Machine-learning estimates, not calculations

Q: What does ML-predicted HSE06 give for the 1NN complex of a single Ti atom replacing Ga with the S_As substitutional defect in CuAu-I ordered InGaAs2 in P-4m2 (an ordered alloy)?
A: The binding energy (attraction positive) for S_As(+1) + Ti_Ga(+1) → S_As–Ti_Ga(+2) is -0.38 eV.

Task: estimate the ML-predicted HSE06 result for the N-on-O substitution next to a vacant Cu site in cuprite Cu2O.
Answer: equilibrium binding energy at the valence band's top 1.54 eV

Q: What does estimated HSE06 give for a single O atom replacing S as a nearest neighbour of a single Be atom replacing Mo in 2H-MoS2 in P63/mmc?
A: The binding energy (positive if they attract) (between neutral defects) is 0.42 eV.

Task: estimate the ML-HSE06 result for a Cu interstitial paired with a H atom at an interstitial site in zinc-blende GaAs in F-43m.
Answer: binding energy of the 0 complex 0.97 eV

Task: estimate the estimated HSE06 result for a complex of one Fe atom in place of a host Y atom and the Ca_Y substitutional defect at nearest-neighbour separation in bixbyite Y2O3.
Answer: binding energy (positive if they attract) (between neutral defects) 0.85 eV

Task: estimate the surrogate HSE06 result for a vacant Ga site and one Ta atom in place of a host Ga atom side by side in wurtzite GaN.
Answer: binding energy (Fermi level at mid-gap) 2.56 eV

Task: estimate the ML-estimated HSE06 result for a nearest-neighbor pair of a Cr interstitial and a Cl atom at an interstitial site in silicon.
Answer: binding energy of the complex formed via Cl_i(+1) + Cr_i(+1) → Cl_i–Cr_i(+2) 0.14 eV

Task: estimate the surrogate HSE06 result for interstitial Li next to interstitial Si in beta-Si3N4.
Answer: binding energy (positive if they attract) (between neutral defects) 2.38 eV

Q: What does ML-HSE06 give for a nearest-neighbor pair of substitutional Na on the B sublattice and Be on the B site in zinc-blende BAs?
A: The binding energy (positive if they attract) (between neutral defects) is 0.64 eV.

Q: What does estimated HSE06 give for Zr on B's site next to interstitial Cr in c-BN?
A: The binding energy (positive if they attract) (Zr_B(0) + Cr_i(0) → Zr_B–Cr_i(0)) is 2.09 eV.

Q: What does ML-HSE06 give for a C_Al substitution next to calcium on the aluminum site in wurtzite AlN?
A: The binding energy when E_F lies at the conduction band's bottom is -0.57 eV.

Task: estimate the ML-predicted HSE06 result for an extra, interstitial H atom paired with a Li interstitial in zinc-blende SiGe in F-43m (an ordered alloy).
Answer: energy gain upon H_i(+1) + Li_i(+1) → H_i–Li_i(+2) -0.19 eV